Surrogate-model predictions

formula  symmetry  system  functional  result
Si2N2O  Cmc21  P migration by the interstitial mechanism, orthorhombic, charge +5  surrogate r2SCAN  migration barrier 2.2 eV
tetragonal SrTiO3  -  W atom at an interstitial site in charge state +4  ML-predicted r2SCAN  long-range migration barrier 2.67 eV
HfZrO4  Pc  interstitial Cu atom, q = +1, ordered ferroelectric  ML-predicted r2SCAN  hopping barrier for long-range diffusion 1.2 eV
SiC  P63mc  Ta hopping via vacancies, 4H, on Si's site, paired with a vacancy of Si, charge -2  estimated r2SCAN  migration barrier 3.32 eV
ZnTe  F-43m  +2 state of interstitial S, zinc-blende  ML-HSE06  hopping barrier for long-range diffusion 0.8 eV
ZrO2  -  In_Zr–V_Zr pair in the -5 charge state, tetragonal  ML-r2SCAN  diffusion barrier 2.57 eV
SiGe  -  Ru interstitial in the +2 charge state, ordered zinc-blende  ML-estimated r2SCAN  rate-limiting migration barrier 1.28 eV
HfO2  P21/c  interstitially diffusing Pd carrying total charge +2, monoclinic  ML-predicted r2SCAN  migration barrier 3.72 eV
InP  F-43m  Re migration by the vacancy mechanism, zinc-blende, on In's site, paired with a vacancy of In, charge -1  ML-estimated HSE06  activation energy for migration 2.2 eV
ZnS  F-43m  Zr migration by the interstitial mechanism, zinc-blende, charge +4  ML-estimated r2SCAN  activation energy for migration 1.88 eV
cubic BN  -  mobile interstitial Ge [+2]  estimated HSE06  migration energy 2.81 eV
Al2O3  C2/m  P migration by the interstitial mechanism, θ-phase, charge +3  surrogate r2SCAN  rate-limiting migration barrier 1.85 eV
TiO2  -  O-site As with an adjacent O vacancy with charge -1, anatase  ML-predicted r2SCAN  long-range migration barrier 2.86 eV
zinc oxide  -  vanadium diffusing interstitially, q = +5  ML-estimated hybrid DFT (HSE06)  migration barrier 1.52 eV
fluorite-type CoSi2  -  Nb_Si–V_Si complex  surrogate r2SCAN  diffusion barrier 2.05 eV
Sc2O3  -  Co_int in the +3 charge state, bixbyite  ML-predicted r2SCAN  migration enthalpy 2.1 eV